Machine-learning estimates for known or invented materials (not simulated directly).

Q: What does ML-DFT-r2SCAN give for the (0 0 1) surface plane of monoclinic dibarium titanate (from the bulk band edges)?
A: The valence band maximum below the vacuum level is 4.4 eV.

Task: estimate the ML-DFT-HSE06 result for the (0 2 1) surface plane of orthorhombic barium lutetium gold selenide BaLuAuSe3 [Cmcm, #63] (from the bulk band edges).
Answer: valence band maximum below the vacuum level 5.4 eV

Task: estimate the ML-DFT-HSE06 result for the (0 1 0) surface plane of monoclinic bismuth zirconium oxide BiZr31O64 [Cm, #8] (from the bulk band edges).
Answer: valence band maximum below the vacuum level 5.8 eV

Q: What does ML-DFT-r2SCAN give for the (001) surface of Li2CoSnS4 [I-42m] (from the bulk band edges)?
A: The valence band maximum below the vacuum level is 4.9 eV.